Machine-learning estimates, not calculations

Formula; Functional; Remark; Work of separation [J/m²]
ZrAl₃(101)/Te(101̄0); ML-estimated r²SCAN+rVV10; this method failed a lab check: work of separation; 1.76
Zr₅Te₆(112̄0)/Mo₃Ga(100); ML-estimated r²SCAN+rVV10; -; 3
PtGe₂(110)/Th₂N₂Te(103); ML-estimated r²SCAN+rVV10; this method failed a lab check: work of separation; 1.01
Pmmn RuB2(100) on Im-3m Ta(110); ML-estimated r²SCAN+rVV10; -; 5.44
Ge₂As₂Te₅(0001)/NaBr(100); ML-estimated r²SCAN+rVV10; -; 0.21
tetragonal BaTiO₃(100)/KO(110); ML-estimated r²SCAN+rVV10; -; 1.36
ZnSe(111)A/ThO₂(111); ML-estimated r²SCAN+rVV10; -; 0.67
Nb₄O₅(201)/NiTe₂(0001); ML-estimated r²SCAN+rVV10; -; 1.43